Output of a DFT surrogate for known or invented materials (not first-principles results).

| crystal | symmetry | functional | lowest plasmon energy [eV] |
|---|---|---|---|
| MgTi3 | #194 | ML-r2SCAN | 12.8 |